ML estimates for materials that may not exist (not simulated directly):

junction between In₀.₉₃₇₅Ga₀.₀₆₂₅As and AlSb, strained to In₀.₇₅Al₀.₂₅As (001) by ML-HSE06 + SOC (remark: this method failed a lab check) → hole barrier from the first layer into the second -0.3 eV
Cu(111)/La-terminated X1 oxyorthosilicate-type La₂SiO₅(010) stack by ML-r2SCAN+rVV10 with HSE06 band edges → electron barrier 2.5 eV
Ag2Ni2Cu in P4/mbm by ML-DFT-r2SCAN → plasma frequency 4.7 eV
C5H8GeO8PLa2 in P-1 by ML-r2SCAN+rVV10 → mean electron effective mass 10 electron masses